Output of a DFT surrogate for known or invented materials (not first-principles results).

When Ni5Sc6 [Ibam, no. 72] is calculated with ML-r²SCAN, the absorptive part of the interband relative permittivity at 5 eV is 8.1.
When NdBiB2O6 [R-3, no. 148] is calculated with ML-r²SCAN shifted to the HSE06 gap, the birefringence at 589 nm is 0.08.
We ran ML-r²SCAN+U on Mg2SeO5 [P-1, no. 2] and found that its magnetic moment is 0.00 Bohr magnetons per atom.
We ran ML-r²SCAN on a (10-1) slab of Ca2SiO4 (dicalcium silicate) [P21/c, no. 14] and found that its predicted energy gap at the surface is 4.3 eV.
We ran ML-r²SCAN on Co3Sr2P [P63/mmc, no. 194] and found that its reflectivity (633 nm) is 47 %.
When Yb2BaSi3O10 [P21/m, no. 11] is calculated with ML-r²SCAN, the predicted hydrostatic deformation potential of the gap (dE_g/dlnV) is -1.4 eV.
We ran ML-r²SCAN on CoRhSc2 [P21/m, no. 11] and found that its g(E_F) is 0.35 per eV per atom.
When In3Ho [R-3m, no. 166] is calculated with ML-r²SCAN, the average interband ε₂ between 800 and 2500 nm is 57.
We ran ML-r²SCAN on ordered Sr0.25Ca0.75GeRu [P-6m2, no. 187] and found that its root mean square (RMS) electron velocity on the Fermi surface is 3.6 ×10⁵ m/s.
We ran ML-r²SCAN on ErNi13Ge3Ru10 [Immm, no. 71] and found that its Debye temperature θ_D is 428 K.
We ran ML-r²SCAN+rVV10 on CsP5S8 [Cm] and found that its predicted minimum direct energy gap is 2.4 eV.
We ran ML-r²SCAN on AlZn3Pt4Sr2 [P-4m2, no. 115] and found that its universal elastic anisotropy (A_U) is 0.3.
When Y2MgF8 [C2/m, no. 12] is calculated with ML-r²SCAN, the absolute infrared intensity of the most intense band is 632 km/mol.
We ran ML-r²SCAN + SOC on ZnCaSiO4 [Cmcm, no. 63] and found that its r2SCAN gap with SOC is 3.7 eV.
We ran ML-r²SCAN+rVV10 on Fm-3m HfB12(100) on Pmc21 AlGaN2(010) [wurtzite (10-10)] and found that its interface dipole is 0.5 eV.
We ran ML-r²SCAN on Y2Pt6Sr [C2/m] and found that its solar absorptance of an opaque sample is 43 %.